Machine-learning estimates, not calculations

Compound & Space group & System & Theory & Remark & Result \\
\hline
HfZrO4 & Pc & substitutional antimony on the hafnium sublattice beside lanthanum in place of one hafnium atom, an ordered alloy & surrogate HSE06 & shallow levels aren't counted & ε(0/-2) above the valence band maximum 4.07 eV \\
alpha-Al2O3 & R-3c & C_O-Li_Al complex & ML-HSE06 & shallow levels aren't counted & CBM-referenced depth of ε(-2/-3) 2.94 eV \\
monoclinic ZrO2 & P21/c & single Ca atom replacing Zr next to Mn occupying one Zr site & ML-HSE06 & - & pair binding energy at total charge +2 0.5 eV \\
zinc-blende AlAs & F-43m & Hf-on-Al substitution directly beside H at an interstitial site & ML-estimated HSE06 & shallow levels aren't counted & +2/0 transition level relative to the CBM (downward) 1.61 eV \\
4H-SiC & - & single C vacancy with a single P atom replacing Si as its nearest neighbour & surrogate HSE06 & - & neutral binding energy 2.41 eV \\
α-quartz SiO2 & - & nearest-neighbor pair of a F_O substitution and a cadmium atom occupying a silicon site & ML-HSE06 & shallow levels aren't counted & transition level above valence band (+1/0) 0.67 eV \\
h-BN & P63/mmc & first-neighbour pair formed by the W-on-B substitution and N at a site normally held by B & estimated HSE06 & - & binding energy for E_F pinned at the conduction band's bottom 1.92 eV \\
monoclinic HfO2 & - & calcium replacing a hafnium atom paired with manganese substituting for hafnium & ML-predicted HSE06 & - & binding energy of the neutral pair 0.83 eV \\
2H-WS2 & P63/mmc & Cl_S-F_S pair & ML-predicted HSE06 & shallow levels aren't counted & transition level above valence band (+1/0) 0.7 eV \\
ZnTe & F-43m & Hf(i) carrying total charge +1, zinc-blende & surrogate r2SCAN & - & kinetic barrier to long-range diffusion 1.69 eV \\
β-Ga2O3 & C2/m & nearest-neighbor pair of a Te atom occupying an O site and S in place of one O atom & ML-estimated HSE06 & - & binding energy (positive if they attract) (S_O(+2) + Te_O(+3) → S_O–Te_O(+5)) -0.17 eV \\
crystalline InGaZnO4, with Ga and Zn ordered in rows & - & As_In-Fe_In pair & surrogate HSE06 & shallow levels aren't counted & ε(0/-1) above the valence band maximum 2.85 eV \\
α-SnO & P4/nmm & Sr_Sn-Fe_i pair & ML-estimated HSE06 & - & binding energy evaluated at the valence band's top 0.16 eV \\
cubic Y2O3 & Ia-3 & Hf substituting for Y next to one C atom in place of a host O atom & estimated HSE06 & - & binding energy at E_F = mid-gap 0.23 eV \\
α-GaN & - & interstitial N atom next to a single W atom replacing Ga & estimated HSE06 & shallow levels aren't counted & position of the +1/0 level above the VBM 2.39 eV \\
rock-salt MgO & - & As-on-O substitution immediately neighbouring Nb at a site normally held by Mg & ML-predicted HSE06 & shallow levels aren't counted & transition level for +2/+1 relative to the VBM 3.06 eV \\